Surrogate-model predictions

When Pm-3m BaSnO3(100) on Pm-3m CsPbF3(100) is calculated with surrogate r2SCAN+rVV10, the work of separation is 1.32 J/m². When Pbam Ca2SnO4(010) on R-3m YOF(0001) is calculated with surrogate r2SCAN+rVV10, the work of separation is 0.94 J/m². When yttrium tantalate (010) (P2/c) on top of NaHoS2(0001) (R-3m) is calculated with surrogate r2SCAN+rVV10, the work of separation is 0.41 J/m². When gallium(II) sulfide (0001) (P6_3/mmc) on top of bismuth selenide (0001) (R-3m) is calculated with surrogate r2SCAN+rVV10, the work of separation is 0.21 J/m². When P63/mmc Ti2AlC(0001) on Fm-3m GeTe(100) is calculated with surrogate r2SCAN+rVV10 (remark: this method failed a lab check: work of separation), the work of separation is 3.31 J/m². We ran surrogate r2SCAN+rVV10 on Fm-3m Pb(100) on Pm-3m Ti3AlN(100) and found that its work of separation is 1.64 J/m². When copper zinc germanium selenide (001) (I-42m) on top of K2HgO2(001) (I4/mmm) is calculated with surrogate r2SCAN+rVV10, the work of separation is 0.54 J/m². We ran surrogate r2SCAN+rVV10 on Ru5Si3(010) (Pbam) on top of yttrium disilicide (11-20) (P6/mmm) and found that its work of separation is 3.48 J/m². We ran surrogate r2SCAN+rVV10 on P6/mmm ZrB2(10-11) on Pm-3m Ti3AlC(100) and found that its work of separation is 3.98 J/m². When Ni2In3(0001) (P-3m1) on top of CaZn2P2(0001) (P-3m1) is calculated with surrogate r2SCAN+rVV10 (remark: this method failed a lab check: work of separation), the work of separation is 1.22 J/m². We ran surrogate r2SCAN+rVV10 on ThGe(100) (Fm-3m) on top of scandium monosulfide (100) (Fm-3m) and found that its work of separation is 1.04 J/m². We ran surrogate r2SCAN+rVV10 on Pm-3m ScPt3(100) on Fd-3m HfMo2(100) and found that its work of separation is 5.1 J/m². When calcium(001) on top of Al-ended titanium aluminum carbide 312 (0001) is calculated with surrogate r2SCAN+rVV10 (remark: this method has passed no lab check, and failed one on pairs that react), the work of separation is 1.68 J/m². We ran surrogate r2SCAN+rVV10 on Y5Ge3(10-10) (P6_3/mcm) on top of lanthanum monosulfide (100) (Fm-3m) and found that its work of separation is 1.41 J/m². When Pm-3m PrB6(111) on Pm-3m Ti3AlC(111) is calculated with surrogate r2SCAN+rVV10, the work of separation is 3.87 J/m². We ran surrogate r2SCAN+rVV10 on bismuth selenide (0001) (R-3m) on top of boron phosphide (111)B (F-43m) and found that its work of separation is 0.32 J/m².